Estimated by a model fitted to DFT

crystal & case & method & migration barrier [eV] \\
\hline
monoclinic hafnium oxide & C$_{i}$ migration, q = +2 & ML-predicted HSE06 & 1.44 \\